Output of a DFT surrogate for possibly hypothetical materials.

TlZnCrF6 in P-31c, trigonal by ML-r2SCAN+U → K0 46 GPa
TaW2B (111) surface in Cmcm, orthorhombic by ML-r²SCAN → γ_surf 3.5 J/m²
Ba0.5Pb0.5Sn0.75Ti0.25O3/KTa0.5Nb0.5O3 on PbTiO3(001) by an ML model of a dielectric-dependent hybrid with spin–orbit coupling (remark: this method failed a lab check) → ΔEc (second layer relative to the first layer) -1.2 eV
a-Ge0.41Te0.17Se0.42 by ML-r²SCAN (remark: a learned potential made the glass) → dielectric constant κ (static) 16
AgAlGeO4 in I-4, tetragonal, at 300 K by ML-r2SCAN+rVV10 → phonon thermal conductivity of the isotopically pure crystal 3.1 W/(m K)
Ba3La2Mg14Au5 (11-20) surface in P-6m2, hexagonal by an ML model of the study of adsorption in HSE06+D4 (starting from r2SCAN's structures) → sulfur adsorption energy E_ads at the HSE06-D4 level -3.1 eV
SrMnGeO5 in Cmce, Mn migration by the interstitial mechanism, charge: 1, path: the easiest by ML-r2SCAN+U on a learned potential's paths → migration energy barrier 1.2 eV
WP2 on top of Si(110), with Ga segregation by ML-r2SCAN with HSE06 band edges (remark: this method failed a lab check) → n-type Schottky barrier 0.5 eV
CoHf2N in P6_3/mmc, hexagonal by ML-r²SCAN → enthalpy of formation -1.0 eV atom⁻¹
ordered K0.75Rb0.25SbTe0.5Se1.5 in P2_1/m, monoclinic by ML-r2SCAN+rVV10 → K0 22 GPa
BaNi3Te3 (21-30) surface in P6_3/m, hexagonal by ML-RPBE → carbon adsorption energy calculated with the RPBE functional 3.5 eV
La2Pd4GaGe in P4/mmm by ML-r²SCAN → modulus of rigidity 22 GPa